# Values estimated by a neural network for materials that may not exist (not simulated directly)

We ran ML-HSE06 on LiNi(SO₄)F (Aea2) and found that its optical permittivity ε_opt is 2.58.
We ran ML-DD-RSH-CAM on the point defect N_S in AgZn₂InS₄ (I4̄2m) (remark: further charges may be stable) and found that its (-/0) defect level above the top of the valence band is 1.08 eV.
We ran ML-r²SCAN on NaNd3GeS7 (P63) and found that its modulus of rigidity (G) is 35.7 GPa.
We ran ML-r²SCAN on Ti₃Ru₄Si (R3̄m) and found that its bulk modulus is 248 GPa.
We ran ML-r²SCAN on KNa₂TlF₆ (R3) (remark: without LO-TO splitting) and found that its highest Γ-point phonon frequency is 440 cm⁻¹.
When amorphous Si₂₇.₅Mg₇.₅Sr₂.₆O₅₆.₇N₅.₆ is calculated with an ML model of a learned potential, the volumetric mass density is 2.62 g/cm^3.
We ran ML-r²SCAN on the interface between largely disordered PtTi and a-HfO₂ (remark: a learned potential made the glass) and found that its rigid work of separation is 3.97 J/m².
We ran ML-r²SCAN with HSE06's shift on amorphous Si37Ge19Ga11Se33 (remark: a learned potential made the glass; this method failed a lab check) and found that its predicted Tauc bandgap Eg is 1.12 eV.
We ran ML-r²SCAN on Ta₃RhAu₂Mg₃ (P6̄2m) and found that its bulk modulus is 144 GPa.
We ran ML-r²SCAN on amorphous Y₂₂.₈Ga₂₁O₃₇.₁N₁₉.₁ (remark: a learned potential made the glass) and found that its formation energy E_f is -2.31 eV per atom.
When Al₂CuNi₄B₅ (R3̄m) is calculated with ML-r²SCAN, the average linear thermal expansion coefficient at room temperature is 9.8 ppm/°C.
When MgTaCo₄B₄ (P4/mmm) is calculated with ML-r²SCAN, the plasma frequency ωp is 3.98 eV.
We ran ML-HSE06 + SOC on Si0.96875Sn0.03125/In0.25Al0.75As0.25P0.75 on Si0.75Ge0.25(001) (remark: this method failed a lab check) and found that its conduction band offset Ec(In₀.₂₅Al₀.₇₅As₀.₂₅P₀.₇₅) − Ec(Si₀.₉₆₈₇₅Sn₀.₀₃₁₂₅) is 0.25 eV.
When Zr₂Cu₅Ni₈Sn₄Ru₂ (C2) is calculated with ML-r²SCAN, the plasma frequency ωp is 2.42 eV.
We ran ML-r²SCAN on Li₅InSe₄ (P1̄) (at 300 kelvin) and found that its lattice thermal conductivity without isotope scattering is 1.27 W/(m K).
We ran ML-r²SCAN+rVV10 on the ZnNiIr(101) surface (Imma) and found that its work function is 4.50 eV.
We ran ML-r²SCAN+rVV10 on bilayer GdS₃ (remark: this method failed a lab check) and found that its work of adhesion (Wad) is 0.329 J/m².
We ran ML-PBEsol on TaBeSi (Cmcm) and found that its electron-phonon resistivity at 300 K is 15.5 micro-ohm cm.
When the (0001) surface of Hg13Cd2 (R-3m) is calculated with ML-r²SCAN, the work function is 4.13 eV.
We ran ML-r²SCAN on ScTiGa2 (P21/m) and found that its modulus of rigidity (G) is 63 GPa.
We ran ML-r²SCAN+rVV10 on monolayer PtTe2 on AuAl2(111) and found that its unrelaxed W_sep is 0.92 J/m².
We ran ML-r²SCAN on Sr₆Y₃Si₄Sb₃S₂O₃₀ (P1̄) and found that its electron effective mass is 1.89 m₀.
When amorphous Si66Zr27B7 oxide is calculated with ML-r²SCAN (remark: a learned potential made the glass), the dielectric constant κ (static) is 6.44.
When AlAsSb (43.75% Sb)/MgSe, (001) orientation, at the in-plane lattice constant of InAs is calculated with ML-HSE06 + SOC (remark: this method failed a lab check), the conduction band offset Ec(MgSe) − Ec(AlAs₀.₅₆₂₅Sb₀.₄₃₇₅) is 0.05 eV.